Within ML-r2SCAN+rVV10, the Te–Bi exchange defect in BiMgTeI$_{3}$ (space group P3m1, trigonal) (charge: 0) is found to have an energy required to interchange two atoms on nearby lattice sites of 1.89 eV. Within ML-r2SCAN+D3, Se-Sb-As-Si glass (18 at.% Sb, 5 at.% As and 5 at.% Si, balance Se) (remark: a learned potential made the glass) is found to have an energy of formation per atom of -0.09 eV/atom. Within ML-r2SCAN+rVV10, C$_{28}$H$_{32}$CdN$_{2}$Se$_{4}$P$_{2}$S$_{4}$ (space group P$\bar{1}$, triclinic) is found to have an incompressibility of 11.9 GPa. the (310) La$_{8}$Co$_{2}$Ir surface (space group C2/m, monoclinic) was studied in ML-r2SCAN, where its electron work function equals 2.70 eV. Within ML-r2SCAN+U, Li$_{3}$MnV$_{12}$O$_{31}$ (space group P$\bar{1}$, triclinic) is found to have an incompressibility of 60 GPa. Li$_{2}$MnHf$_{2}$Se$_{6}$ (space group C2/m, monoclinic) was studied in ML-r2SCAN and r2SCAN+rVV10, where its static ε$_{r}$ equals 25.1. AgGa$_{8}$(BF$_{4}$)$_{7}$F$_{4}$ (space group I$\bar{4}$m2, tetragonal) was studied in ML-r2SCAN, where its incompressibility equals 18.8 GPa. Within ML-r2SCAN+U, Na2CrMoO4 (space group P2/m) is found to have an effective mass of holes of 3.3 m_0. Within ML-r2SCAN, germanium dissolved at low concentration in Sc (space group P6$_{3}$/mmc, hexagonal) is found to have an enthalpy of dissolution of the solute from its elemental form of -1.61 eV. tetragonal Bi$_{4}$Ti$_{3}$O$_{12}$ was studied in ML-r2SCAN, where its incompressibility equals 142 GPa. crystalline Zr$_{3}$WN$_{4}$ on top of a-ZrO$_{2}$ was studied in ML-r2SCAN (remark: a learned potential made the glass; this method failed a lab check), where its effective work function equals 3.53 eV. Within ML-r2SCAN+rVV10 with HSE06 band edges, Pm-3m VTc(111) on P21/c Ba2Bi2O5(10-1) (remark: this method failed a lab check) is found to have a Schottky barrier Φ$_{n}$ of 0.18 eV.